Task: estimate the ML-r²SCAN result for Hf2SiN4 in P21/c, no. 14.
Answer: ΔEf -1.6 eV atom⁻¹

Task: estimate the ML-HSE06 result for O on K's site in K3BP2 in P21/c (remark: further charges may be stable).
Answer: charge-state transition level (0/1+) referenced to the VBM 0.6 eV

Task: estimate the ML-r²SCAN result for SrB4S6F2 in P-1, no. 2.
Answer: hole effective mass mp* 2.1 m0

Task: estimate the ML-r2SCAN+rVV10 result for BL PtI2 (remark: this method failed a lab check).
Answer: work of adhesion (Wad) 0.31 J m⁻²

Task: estimate the ML-r²SCAN result for LaMg3As3 in Pnma, no. 62.
Answer: ε∞ 10

Task: estimate the ML-r2SCAN+rVV10 result for a-Te54Ge41Se5 (remark: a learned potential made the glass).
Answer: Young's modulus E 25 GPa

Task: estimate the ML-HSE06 + spin-orbit coupling result for the InAs/GaAsP (31.25% P) interface on GaSb(110) (remark: this method failed a lab check).
Answer: Ev(InAs) - Ev(GaAs0.6875P0.3125) -0.2 eV

Task: estimate the ML-r2SCAN+rVV10 result for LiCa2Ag3Ge2S8 in I-4, no. 82.
Answer: r2SCAN-BTE orientationally averaged lattice thermal conductivity at 300 K in the isotopically pure limit 0.5 W m-1 K-1